Mn$_{2}$AgTe$_{4}$ in P3$_{1}$21 / ML-r2SCAN+rVV10 / Drude plasma frequency: 2.52 eV